Rough figures, taken from calculations and perturbed at random.

The approximate HSE06 value of the transition level below conduction band (+2/+1) for the O-Sn pair (Oᵢ–Sn_In) in bixbyite indium sesquioxide (Ia3̄) is 2.3 eV.
Approximate HSE06 transition level above valence band (+1/0) for the Sr-C pair (Sr_Hf–C_O) in ferroelectric orthorhombic hafnium dioxide: 3.5 eV.
Approximate r2SCAN+rVV10 with HSE06 band edges puts the hole barrier from the lower sheet into the upper for a Bi₂Te₂Se/antimonene van der Waals heterostructure (remark: unreliable, as it has next to no gap; this method failed a lab check: barrier for holes) at 1.17 eV.
What does approximate HSE06 give for the binding energy (positive if they attract) (between neutral defects) of the N-C pair (N_O–C_O) in monoclinic hafnium dioxide (remark: a level of C_O–N_O may be missing)? 3.03 eV.
Turning to a Bi₂Te₂Se/antimonene van der Waals heterostructure (remark: unreliable, as it has next to no gap; this method failed a lab check: barrier for holes), the approximate r2SCAN+rVV10 with HSE06 band edges hole barrier from the lower sheet into the upper amounts to about 0.83 eV.
For the segregation energy (from the interior of Si) for Br in an interfacial interstitial site of the Si₀.₇₅Ge₀.₂₅/Si(110) heterostructure (1.19×10¹⁴ per cm²) (remark: another sort of site lies lower; the alloy is an ordered stand-in), the approximate r2SCAN value is -0.11 eV.
In the approximate HSE06 description of the N-Al pair (N_O–Al_Si) in alpha-quartz silicon dioxide (P3₂21) (remark: the host may rearrange around Al_Si–N_O(+2)), the binding energy (positive if they attract) (Fermi level at the valence band's top) is 2.23 eV.
Property: vacancy formation energy; system: Si migration by the vacancy mechanism in Rh (Fm-3m, fcc, on Rh's site, paired with a vacancy of Rh); approximate r2SCAN value: 1.8 eV.
According to approximate r2SCAN+rVV10 with HSE06 band edges, the conduction offset (film less substrate) for a CuGaSe₂(101)/InGaAs₂(100) [zincblende (110)] stack equals 0.62 eV.
Approximate HSE06 puts the migration barrier (along [1 0 1]) for Taᵢ migration in ZrO₂ (zirconium oxide) (P2₁/c, monoclinic, 5+ charge state) (remark: The lowest form's or the saddle's largest moves, in the smaller cell and then in HSE06, add up to over 0.8 Å, so HSE06's value is less sure) at about 2.5 eV.
Note on V_B-mediated Zr_B diffusion in BN (boron nitride) (F4̄3m, zinc-blende, 2- charge state): migration barrier (in all three dimensions) with approximate HSE06 is 5.65 eV.
Property: transition level above valence band (-1/-2); system: the Be-Be pair (Be_Ga–Be_Ga) in beta-gallia (C2/m); approximate r2SCAN value: about 1.11 eV.
Applied to the Zr-N pair (Zr_In–N_O) in bixbyite indium sesquioxide (Ia3̄), approximate r2SCAN gives the lowest energy found relative to the nearest pair (charge 0, 4.34 Å apart) as 0.02 eV.
Evaluating the unrelaxed work of separation for Ag(100)/ML MoSSe (Se side down) with approximate r2SCAN+rVV10 gives 0.89 J/m².
Approximate r2SCAN | N substituting for O (N_O) in monoclinic hafnium dioxide (P2₁/c) (remark: N_O(+5) may not be converged) | transition level above valence band (+5/+4) | -0.3 eV
Estimated conduction offset (film less substrate) for a DyNiSb(110)/ZnGeAs₂(110) stack (remark: 4f levels left out) (approximate r2SCAN+rVV10 with HSE06 band edges): about -0.24 eV.
Based on approximate HSE06, the binding energy (positive if they attract) (between neutral defects) for Ga on Al's site next to Si on Al's site in α-Al2O3 (R-3c) is estimated at -0.15 eV.
Our approximate HSE06 estimate of the binding energy (positive if they attract) (between neutral defects) for the Ni-Sn pair (Niᵢ–Sn_Si) in diamond cubic elemental silicon (Fd3̄m) (remark: Sn_Si–Ni_i(0) is lower with its parts further apart) is -0.14 eV.
